Estimated by a model fitted to DFT

ML-estimated r2SCAN+rVV10 run on cubic SrMg(100)/hexagonal niobium nitride (10-12) junction finished: work per unit area to separate the interface into two free surfaces = 3 J/m^2
ML-estimated r2SCAN+rVV10 run on trigonal SrZn2P2(0001)/cubic osmium monosilicide (100) junction finished: work per unit area to separate the interface into two free surfaces = 2.3 J/m^2
ML-estimated r2SCAN+rVV10 run on C40 tantalum digermanide (10-10)/tetragonal copper indium diselenide (110) junction (remark: this method failed a lab check: work of separation) finished: work per unit area to separate the interface into two free surfaces = 1.4 J/m^2
ML-estimated r2SCAN+rVV10 run on iron(110) coating on TiAl-terminated Ti3AlN(001) (remark: this method has passed no lab check, and failed one on pairs that react) finished: reversible work per unit area to separate the interface into two free surfaces = 3.7 J/m^2
ML-estimated r2SCAN+rVV10 run on trigonal Sb2Te(0001)/C49 zirconium disilicide (010) junction finished: work per unit area to separate the interface into two free surfaces = 1.6 J/m^2
ML-estimated r2SCAN+rVV10 run on tetragonal TiGa3(001)/rhombohedral molybdenum diboride (10-11) junction finished: work per unit area to separate the interface into two free surfaces = 4 J/m^2
ML-estimated r2SCAN+rVV10 run on orthorhombic beryllium silicon nitride (010)/rhombohedral aluminum fluoride (11-20) junction finished: work per unit area to separate the interface into two free surfaces = 1.5 J/m^2
ML-estimated r2SCAN+rVV10 run on fcc cobalt(111)/bcc sodium(100) junction finished: work per unit area to separate the interface into two free surfaces = 1.4 J/m^2
ML-estimated r2SCAN+rVV10 run on rock-salt thorium monophosphide (100)/cubic aluminum arsenide (110) junction (remark: this method failed a lab check: work of separation) finished: work per unit area to separate the interface into two free surfaces = 0.8 J/m^2
ML-estimated r2SCAN+rVV10 run on cubic lanthanum dihydride (111)/kagome CoSn(10-10) junction finished: work per unit area to separate the interface into two free surfaces = 2 J/m^2
ML-estimated r2SCAN+rVV10 run on hexagonal magnesium diboride (10-11)/cubic TmAu(111) junction finished: work per unit area to separate the interface into two free surfaces = 2.4 J/m^2
ML-estimated r2SCAN+rVV10 run on cubic ScPtSb(110)/cubic calcium fluoride (110) junction finished: work per unit area to separate the interface into two free surfaces = 0.8 J/m^2
ML-estimated r2SCAN+rVV10 run on cubic magnesium stannide (110)/half-Heusler HoAuSn(110) junction finished: work per unit area to separate the interface into two free surfaces = 2 J/m^2
ML-estimated r2SCAN+rVV10 run on hexagonal Pt2B(0001)/rhombohedral germanium telluride (11-20) junction (remark: this method failed a lab check: work of separation) finished: work per unit area to separate the interface into two free surfaces = 1.8 J/m^2
ML-estimated r2SCAN+rVV10 run on orthorhombic platinum silicide (011)/monoclinic tantalum pentoxide (111) junction (remark: this method failed a lab check: work of separation) finished: work per unit area to separate the interface into two free surfaces = 1.2 J/m^2
ML-estimated r2SCAN+rVV10 run on rhombohedral PdCoO2(0001)/α-W(110) junction finished: work per unit area to separate the interface into two free surfaces = 6.1 J/m^2
ML-estimated r2SCAN+rVV10 run on hexagonal zinc(0001)/rhombohedral KErS2(0001) junction (remark: this method failed a lab check: work of separation) finished: work per unit area to separate the interface into two free surfaces = 0.3 J/m^2
ML-estimated r2SCAN+rVV10 run on β-Mo2N(100)/orthorhombic ruthenium diantimonide (010) junction (remark: this method failed a lab check: work of separation) finished: work per unit area to separate the interface into two free surfaces = 1.9 J/m^2
ML-estimated r2SCAN+rVV10 run on tetragonal yttrium disilicide (001)/tetragonal Rb2HgO2(001) junction (remark: this method failed a lab check: work of separation) finished: work per unit area to separate the interface into two free surfaces = 0.4 J/m^2
ML-estimated r2SCAN+rVV10 run on tetragonal Nb4O5(201)/cubic carbon(111) junction (remark: this method failed a lab check: work of separation) finished: work per unit area to separate the interface into two free surfaces = 4.2 J/m^2
ML-estimated r2SCAN+rVV10 run on indium monoselenide (0001) (P-6m2)/rhombohedral MgAl2Se4(0001) junction finished: work per unit area to separate the interface into two free surfaces = 0.2 J/m^2
ML-estimated r2SCAN+rVV10 run on cubic FeCo(110)/rhombohedral KErS2(0001) junction (remark: this method failed a lab check: work of separation) finished: work per unit area to separate the interface into two free surfaces = 0.4 J/m^2
ML-estimated r2SCAN+rVV10 run on B2 YAg(110)/monoclinic tantalum triselenide (001) junction finished: work per unit area to separate the interface into two free surfaces = 2.1 J/m^2
ML-estimated r2SCAN+rVV10 run on tantalum(110) coating on ditantalum silicide (112) (remark: this method has passed no lab check, and failed one on pairs that react) finished: reversible work per unit area to separate the interface into two free surfaces = 4.7 J/m^2
ML-estimated r2SCAN+rVV10 run on cubic titanium nickel tin (110)/tetragonal silver indium selenide (110) junction finished: work per unit area to separate the interface into two free surfaces = 2 J/m^2
ML-estimated r2SCAN+rVV10 run on tin(100) coating on sodium tantalate (120) (remark: this method failed a lab check: a work of adhesion's change between two substrates) finished: reversible work per unit area to separate the interface into two free surfaces = 0.4 J/m^2